formula, symmetry, system, functional, remark, result
KAu3Hf2O6, C2/m, -, ML-DFT-r2SCAN, -, estimated E_g 2.10 eV
a-P0.51Al0.29Si0.15Zr0.05O2.11, -, -, ML-r2SCAN+rVV10, a learned potential made the glass, formation energy per atom (E_form) -2.78 eV per atom
FeTlF6, R-3, at 300 K, ML-r2SCAN+U, -, κ_L (isotopically pure) 3.3 W/(m·K)
KHgF3 (110)/CoAl2O4 (110) heterojunction, -, -, ML-r2SCAN+rVV10 with HSE06 band edges, -, VBO (film − the substrate) -0.79 eV
cubic RbBaN, "F-43m, No. 216", (110) surface plane, ML-DFT-r2SCAN, -, VBM depth below vacuum 1.66 eV
triclinic AlVO4, "P-1, No. 2", Pd_O, ML-DFT-HSE06, further charges may be stable, (-/0) charge transition level above the VBM 3.67 eV
rhombohedral ZnAlAsSe, "R3m, No. 160", Mg_Al, ML-DD-RSH-CAM, further charges may be stable, (-/0) charge transition level above the VBM 0.24 eV
orthorhombic Ge2OCl2, "Cmc21, No. 36", -, ML-DFT-HSE06, -, ε_∞ 4.24
a-W0.24Ge0.29Te0.47, -, -, ML-r2SCAN+rVV10, a learned potential made the glass, density (d) 7.27 g/cm^3
CaPtZn, Imma, -, ML-DFT-r2SCAN, -, ω_p 5.00 eV
rhombohedral Zn7CaMnTi7O24, "R3m, No. 160", -, ML-r2SCAN+U, -, electron effective mass m* 5.9 mₑ
K2Cd2NCl3, P-4m2, -, ML-r2SCAN+rVV10, -, estimated E_g 1.33 eV